Crystal  Space group  System  Method  Remark  Result
As12Ge3Sb4Si12Te  P-1, #2  (001) surface plane  ML-r2SCAN meta-GGA  -  ionization potential 5.1 eV
amorphous SiO2/HfO2 with a mixed-oxide dipole layer (75% La, 25% Ac)  -  -  ML-r2SCAN meta-GGA  a learned potential made the glass; this method failed a lab check; the HfO2 is largely crystalline  threshold shift -0.64 V